Estimates for ideal, clean interfaces

* Ag(110) [Fm-3m] grown on AlN(0001)A [P63mc]: surrogate r²SCAN+rVV10 (remark: this method failed a lab check: work of separation) work of separation 1.4 J/m²
* Fm-3m MgO(100) on P-4m2 AlInAs2(001) [zincblende (100)]: surrogate r²SCAN+rVV10 work of separation 0.6 J/m²
* Ni3Ge(100) [Pm-3m] grown on MnIr(112) [P4/mmm]: surrogate r²SCAN+rVV10 work of separation 4.6 J/m²
* V(110) [Im-3m] grown on Nb3Sn(100) [Pm-3n]: surrogate r²SCAN+rVV10 work of separation 4.2 J/m²
* Lu(0001) [P63/mmc] grown on FeAl3Si2(001) [Pbcn]: surrogate r²SCAN+rVV10 work of separation 3.2 J/m²
* rutile-type SiO2(110)/La(001) interface: surrogate r²SCAN+rVV10 (remark: this method failed a lab check: a work of adhesion's change between two substrates) work of separation 1.7 J/m²
* LaH2(111) [Fm-3m] grown on LaOS(110) [Cmce]: surrogate r²SCAN+rVV10 (remark: this method failed a lab check: work of separation) work of separation 2.1 J/m²
* Hf5Si3(0001) [P63/mcm] grown on Ti2AlN(0001) [P63/mmc]: surrogate r²SCAN+rVV10 work of separation 4.5 J/m²
* Pm-3m ScPt3(110) on Pm-3m SrTl(100): surrogate r²SCAN+rVV10 work of separation 3.1 J/m²
* Be(0001) [P63/mmc] grown on YbIn(110) [Pm-3m]: surrogate r²SCAN+rVV10 work of separation 2.3 J/m²
* Mo3Si(100) [Pm-3n] grown on NaF(100) [Fm-3m]: surrogate r²SCAN+rVV10 (remark: this method failed a lab check: work of separation) work of separation 0.6 J/m²
* V6Si5(010) [Ibam] grown on Li2PdO2(001) [Immm]: surrogate r²SCAN+rVV10 (remark: this method failed a lab check: work of separation) work of separation 1.7 J/m²
* PtTe2(0001) [P-3m1] grown on MgBr2(0001) [P-3m1]: surrogate r²SCAN+rVV10 (remark: this method failed a lab check: work of separation) work of separation 0.2 J/m²
* Ia-3d Y3Al5O12(100) on Pnnm FeP2(101): surrogate r²SCAN+rVV10 work of separation 1.1 J/m²
* Fm-3m TiN(100) on P-4m2 HgCdTe2(001) [zincblende (100)]: surrogate r²SCAN+rVV10 (remark: this method failed a lab check: work of separation) work of separation 0.7 J/m²
* AlPO4(10−12)/La(111) interface: surrogate r²SCAN+rVV10 (remark: this method failed a lab check: a work of adhesion's change between two substrates) work of separation 1.7 J/m²